ML estimates:

At the ML-DFT-r2SCAN level, LaAuTe₂ (Pm, no. 6) shows an electron effective mass of 0.4 m0.
At the ML-DFT-r2SCAN level, a Va(O)⁰ center in manganese monoxide (MnO) (I4̄m2, no. 119) (O-rich) shows a ΔE_f of 4.9 eV.
According to ML-DFT-r2SCAN, CuSn₄S₈ (F4̄3m, no. 216) has a resistivity ρ at 300 K of 60 μΩ-cm.
According to ML-DFT-HSE06, the (101̄4) facet of Sr₉Ca₆Sb₅As₅ (R3̄m, no. 166) (from the bulk band edges) has a valence band maximum below the vacuum level of 3.3 eV.
According to ML-r2SCAN+rVV10, the Ag (100) (Fm3̄m)/Ca₂SiO₄ (100) (Pnma) interface (remark: this method failed a lab check) has a W_sep of 0.7 J/m2.
At the ML-DFT-r2SCAN level, Mg₂Pd₃Sb (I4₁/acd, no. 142) shows a bulk modulus B_0 of 107 GPa.
According to ML-DFT-HSE06, Y₄GeTe₄ (P1, no. 1) has a predicted energy gap of 0.3 eV.
According to ML-DFT-r2SCAN, CaMo2Ga3 (P6/mmm) has a resistivity ρ at 300 K of 43 μΩ-cm.
According to ML-r2SCAN+rVV10, the Pb (001)–BP (110) (zinc blende structure) interface (remark: this method failed a lab check) has a W_sep of 0.9 J/m2.
According to ML-DFT-r2SCAN, La₂₈Mg₂₁Al₇FeIr (P4/mmm, no. 123) has a plasma energy ħω_p of 1.9 eV.
According to ML-r2SCAN+rVV10, amorphous Zn37In29Sn24Al10 oxide (remark: a learned potential made the glass) has a mass density (ρ) of 6.1 g/cc.
According to ML-DFT-r2SCAN, the 3C-SiC (001)/HfPd₃ interface has a γ_int of 1.7 J/m2.